Crystal  Space group  System  Method  Formation energy of the unrelaxed defect [eV]
Al<sub>3</sub>CoSi<sub>3</sub>  C2/m  neutral Al vacancy (V<sub>Al</sub>), Al-rich limit  ML-r2SCAN  1.39
AlRh<sub>3</sub>  I4/mcm  neutral Al vacancy (V<sub>Al</sub>), Al-rich limit  ML-r2SCAN  4.17
SrIn2GeO6  P-1  neutral In vacancy, In-rich  ML-r2SCAN  9.7
FeInMg<sub>3</sub>N<sub>4</sub>  Pna2<sub>1</sub>  neutral Mg vacancy (V<sub>Mg</sub>), Mg-rich limit  ML-r2SCAN  6.1
C<sub>4</sub>H<sub>20</sub>MnAs<sub>4</sub>Te<sub>2</sub>  C2/c  neutral H vacancy (V<sub>H</sub>), H-rich limit  ML-r2SCAN+rVV10  1.35
Mo<sub>5</sub>Sn<sub>22</sub>  Fdd2  neutral Mo vacancy (V<sub>Mo</sub>), Mo-rich limit  ML-r2SCAN  1.30
LiO<sub>5</sub>PaV  C2/c  neutral Li vacancy (Vac<sub>Li</sub>), Li-rich limit  ML-r2SCAN  3.25
AgIn<sub>3</sub>Sc<sub>6</sub>  P2<sub>1</sub>/m  neutral Ag vacancy (V<sub>Ag</sub>), Ag-rich limit  ML-r2SCAN  1.58
Nd<sub>3</sub>O<sub>6</sub>Y  Ia-3  neutral Nd vacancy (V<sub>Nd</sub>), Nd-rich limit  ML-r2SCAN  14.9
B<sub>4</sub>O<sub>11</sub>Sr<sub>2</sub>Yb<sub>2</sub>  P-1  neutral Sr vacancy (V<sub>Sr</sub>), Sr-rich limit  ML-r2SCAN  10.6
Li<sub>2</sub>N<sub>7</sub>Zr<sub>5</sub>  Pn-3m  neutral Li vacancy (V<sub>Li</sub>), Li-rich limit  ML-r2SCAN  2.85
As<sub>8</sub>Co<sub>2</sub>HfNi<sub>4</sub>Sb  P4/nmm  neutral Ni vacancy (V<sub>Ni</sub>), Ni-rich limit  ML-r2SCAN  0.81
ordered GaAs<sub>0.875</sub>Sb<sub>0.125</sub>  F-43m  neutral Ga vacancy (V<sub>Ga</sub>), Ga-rich limit  ML-r2SCAN  3.45
Ba<sub>2</sub>O<sub>15</sub>Sc<sub>3</sub>SrTa<sub>3</sub>  I4/m  neutral Sc vacancy (V<sub>Sc</sub>), Sc-rich limit  ML-r2SCAN  15.8
Ba4IrIn  F-43m  neutral Ba vacancy, Ba-rich  ML-r2SCAN  1.76
GeO<sub>3</sub>Sr<sub>2</sub>  P6<sub>3</sub>  neutral O vacancy (V<sub>O</sub>), O-rich limit  ML-r2SCAN  5.2
MgHg3S4  F-43m  neutral S vacancy, S-rich  ML-r2SCAN  2.72
Cd<sub>6</sub>O<sub>18</sub>Ru<sub>4</sub>W  Pbca  neutral Ru vacancy (V<sub>Ru</sub>), Ru-rich limit  ML-r2SCAN  8.0
O<sub>16</sub>SnTa<sub>6</sub>  Amm2  neutral Sn vacancy (V<sub>Sn</sub>), Sn-rich limit  ML-r2SCAN  4.28
Ca2Ru2As2N  C2/m  neutral N vacancy, N-rich  ML-r2SCAN  2.08
GaGe<sub>2</sub>Zr<sub>2</sub>  I4/mmm  neutral Zr vacancy (V<sub>Zr</sub>), Zr-rich limit  ML-r2SCAN  2.83
ZrNiP  Pnma  neutral P vacancy, P-rich  ML-r2SCAN  4.06
GaPd  P4/mmm  neutral Pd vacancy (V<sub>Pd</sub>), Pd-rich limit  ML-r2SCAN  1.33
BeC<sub>3</sub>Li<sub>2</sub>  Pmma  neutral Li vacancy (V<sub>Li</sub>), Li-rich limit  ML-r2SCAN  2.33